TlPbTaO6 (P312), (2-1-12) surface | ML-r2SCAN | ionisation energy 7.19 eV
triclinic Ca2TiSnZr2O10 (P-1) | ML-r2SCAN | isotope-pure κph at T = 300 K, averaged over directions (BTE, r2SCAN) 2.54 W m⁻¹ K⁻¹
monoclinic LaNiSi (P2_1/c) | ML-r2SCAN | plasma energy 1.89 eV
orthorhombic Pd3Cu2Ir (Cmmm) | ML-r2SCAN | E_f 0.01 eV atom⁻¹
PbCl2(101) (Pnma) with a HfTe2(0001) (P-3m1) overlayer | ML-r2SCAN+rVV10 with HSE06 band edges (remark: this method failed a lab check) | electron Schottky barrier 1.42 eV
Nd4Ti3Ge3I4O16 (Pbcn) | ML-r2SCANh | εs 16.3
a-HfO2 covered by Tc3Sb | ML-r2SCAN (remark: a learned potential made the glass) | work of adhesion Wad for rigid separation 0.62 J/m2
orthorhombic CaSc2O4 (Cmcm), Cl on the O site | ML-HSE06 (remark: further charges may be stable) | trap level Et − Ev (0/-) 4.82 eV